Approximate values from a learned model for materials that may not exist (not first-principles results).

| formula | space group | theory | ρ_0λ product [×10⁻¹⁶ Ω m²] |
|---|---|---|---|
| Fe2ZrAs | Immm | ML-DFT (r2SCAN) | 21.7 |
| La4AuS3 | Cmmm | ML-r2SCAN+rVV10 | 23.1 |
| Ba4PdZn | C2/c | ML-DFT (r2SCAN) | 47.9 |
| C4HCr | P4/mmm | ML-DFT (r2SCAN) | 79 |
| V-W-Zn compound V6W3Zn | P4/mmm | ML-DFT (r2SCAN) | 11.2 |
| W-Pd-Ca compound WPd6Ca | P1 | ML-DFT (r2SCAN) | 24.8 |
| Y6AgS5 | C2/m | ML-DFT (r2SCAN) | 29.5 |
| Nb3BTe2Se2S | P21/m | ML-r2SCAN+rVV10 | 57.8 |
| Co4OGeC2 | P-6m2 | ML-DFT (r2SCAN) | 29.1 |
| Y7ScAl4AgPd7 | P-4m2 | ML-DFT (r2SCAN) | 19.2 |
| strontium lutetium iridium sulfide (SrLuIrS6) | P-31c | ML-r2SCAN+U | 67 |
| scandium indium nitride (Sc3InN) | Pm-3m | ML-DFT (r2SCAN) | 20.8 |
| calcium gold magnesium germanide (Ca2Au3Mg4Ge2) | Cmmm | ML-DFT (r2SCAN) | 16.6 |
| Cs2La8Ce2PuSe12 | C2/m | ML-r2SCAN+rVV10 | 48.4 |
| Zr10BSb6 | P-31m | ML-DFT (r2SCAN) | 28.1 |
| AgAu5Sb6 | C2/m | ML-DFT (r2SCAN) | 9.9 |
| Eu12U12AlFe10Sn | P6_3/mmc | ML-DFT (r2SCAN) | 35.6 |
| Ba-Mg-V compound BaMgV4 | Cmcm | ML-DFT (r2SCAN) | 31.0 |
| Fe-Ni-Pt compound FeNi2Pt2 | Cmmm | ML-DFT (r2SCAN) | 8.2 |
| Sr-Sc-Pt compound SrSc2Pt3 | P4/mmm | ML-DFT (r2SCAN) | 11.1 |
| La6Al8Ag3Sn4Pt2 | Imm2 | ML-DFT (r2SCAN) | 36.3 |
| Sr2Pd3Sn5 | Cmc21 | ML-DFT (r2SCAN) | 27.3 |
| Yb-Y-In-Ir compound YbY2In5Ir8 | R-3m | ML-DFT (r2SCAN) | 18.9 |
| Hf-Au-V compound Hf4AuV | P4/mmm | ML-DFT (r2SCAN) | 17.5 |